Al0.5625Ga0.4375N/In0.375Al0.625N on AlN(0001) by ML-HSE06+SOC (remark: this method failed a lab check) => VBM of Al0.5625Ga0.4375N relative to In0.375Al0.625N -0.61 eV
In0.25Ga0.75N/In0.125Ga0.875N heterostructure, (0001) orientation, at the in-plane lattice constant of GaN by ML-HSE06+SOC (remark: this method failed a lab check) => VBM of In0.25Ga0.75N relative to In0.125Ga0.875N 0.13 eV